Compound & Space group & Functional & Result \\
\hline
TaNbO$_2$Br$_4$ & No. 19 & ML-r2SCAN+D4 & estimated smallest direct gap 1.23 eV \\
Hf$_2$Zr$_2$Ti$_3$Al$_9$ & No. 82 & ML-r²SCAN & v$_F$,rms 2.60 ×10⁵ m/s \\